ML-r²SCAN gives CuMn2O3 (Ibam, orthorhombic) a predicted band-gap energy of 0.62 eV.